Values estimated by a neural network for known or invented materials (not first-principles results):

With ML-r2SCAN, we obtain for Mg$_{4}$ScAu$_{5}$ in P4/mmm a predicted energy gap of 0.00 eV.
Calculations on Si replacing Ti ($\mathrm{Si_{Ti}}$) in BaTi$_{5}$O$_{11}$ in P2$_{1}$/c with an ML model of the study of a defect (r²SCAN, against HSE06's band edges) (remark: further charges may be stable) yield a defect formation energy E$_{f}$ (E$_{F}$ at midgap, most favorable chemical potentials) of 0.54 eV.
Calculations on Lu$_{3}$TiO$_{6}$ in R$\bar{3}$ with ML-r²SCAN+U yield a m$_{h}$* of 13.9 m0.
With ML-r2SCAN, we obtain for the (110) surface of Sm2Ti2O7 in Fd-3m (from the bulk band edges) (remark: 4f levels left out) an E$_{vac}$ − E$_{VBM}$ of 6.08 eV.